Estimated by a model fitted to DFT

1. Ge, vacancy-mediated Cl_Ge (V_Ge partner) in the +1 charge state, diamond-cubic: estimated r2SCAN rate-limiting migration barrier 1.72 eV
2. 4H-SiC (space group P63mc), substitutional C on the Si site paired with the Cr interstitial at nearest-neighbour distance: surrogate HSE06 fixed-charge binding energy (q = +2) 1.63 eV
3. HfO2, +2 state of interstitial Ag atoms, polar orthorhombic: ML-predicted r2SCAN migration barrier 1.66 eV
4. diamond cubic Si (space group Fd-3m), Au on the Si site next to an Au atom occupying a Si site: ML-predicted HSE06 binding energy (positive if they attract) (Fermi level at mid-gap) 1.57 eV
5. diamond, H on the C sublattice next to the Fe_i defect: ML-predicted HSE06 binding energy when E_F lies at mid-gap 3.86 eV
6. quartz-type GeO2, S on O's site next to a vacancy of Ge: ML-estimated HSE06 charge-neutral pair binding energy 4.75 eV
7. corundum (Al2O3), Cu_i-Cu_i complex: estimated HSE06 (remark: shallow levels aren't counted) ε(+3/+2) − E_V 2.41 eV
8. zinc-blende GaAs, extra, interstitial hydrogen atom beside a Cl_i interstitial: surrogate HSE06 (remark: shallow levels aren't counted) +2/0 ionization level above the VBM 0.2 eV
9. zinc-blende CdTe (space group F-43m), 1NN complex of Ca occupying one Cd site with In substituting for Cd: ML-estimated HSE06 reaction energy gain for Ca_Cd(0) + In_Cd(+1) → Ca_Cd–In_Cd(+1) 0.04 eV
10. molybdenite (MoS2) (space group P63/mmc), Re_Mo-Zn_Mo complex: ML-predicted HSE06 (remark: shallow levels aren't counted) -1/-2 thermodynamic level (from VBM) 0.96 eV
11. Y3Al5O12 (space group Ia-3d), Ca migration by the interstitial mechanism, garnet, charge +2: ML-predicted HSE06 migration energy 1.1 eV
12. GaP (space group F-43m), interstitial Sn atom, q = 0, zinc-blende: surrogate HSE06 activation energy for migration 0.89 eV
13. bixbyite Y2O3, Sb-on-Y substitution adjacent to Nb at a site normally held by Y: ML-estimated HSE06 energy lowering upon pairing, Nb_Y(0) + Sb_Y(-1) → Nb_Y–Sb_Y(-1) 0.72 eV
14. bulk 2H-WSe2, 1NN complex of In at a site normally held by W with the Mn_i defect: ML-predicted HSE06 (remark: shallow levels aren't counted) transition level above valence band (+1/0) 0.68 eV
15. antiferrodistortive SrTiO3, C_Sr substitution next to S replacing an O atom: ML-estimated HSE06 binding energy (positive if they attract) (Fermi level at mid-gap) 1.29 eV
16. fluorite CaF2, Ta_Ca-H_i pair: estimated HSE06 (remark: shallow levels aren't counted) thermodynamic charge transition level (-1/-2) from the valence band 8.93 eV